These calculated values have been blurred a little, so none is exact.

Result for a substitutional N impurity at the O site (NO) in zincite (ZnO), approximate r²SCAN level, (0/-1) CTL above the VBM: about 0.89 eV.
For a pair made of a substitutional Sr impurity at the Hf site and a substitutional C impurity at the O site (SrHf–CO) in monoclinic HfO2, the association energy (positive = bound) for C_O• + Sr_Hf′′ ⇌ (C_O–Sr_Hf)′ expected from approximate r²SCAN is about 1.1 eV.
Turning to Ta_i migration in diamond-cubic Ge (Fd-3m, #227, q=+1, unpaired electrons: 2), the approximate HSE 3D migration energy barrier E_m amounts to about 1.01 eV.
What does approximate HSE give for the association energy (positive = bound) for Fermi level at the valence band maximum of a pair made of a H interstitial and a substitutional Ca impurity at the Al site (H_i–Ca_Al) in alpha-Al2O3 (R-3c, #167)? 0.1 eV.
Result for a pair made of the Si vacancy and a substitutional B impurity at the Ge site (VSi–BGe) in zincblende Si0.5Ge0.5 (ordered alloy phase), approximate r²SCAN level, (+1/0) CTL above the VBM: about 0.1 eV.
As for WS2 on Mo0.25W0.75Te2, the conduction band offset ΔE_c (positive if lower in Mo0.25W0.75Te2) with approximate r2SCAN+rVV10 with HSE06 band edges comes out at 0.3 eV.
This section concerns Si on Al's site next to a vacancy of La in rhombohedral LaAlO3 (R-3c) (remark: the host may rearrange around Si_Al–v_La(+1); the host may rearrange around Si_Al–v_La(0)), whose (+1/0) CTL above the VBM in approximate PBE0 is 0.2 eV.
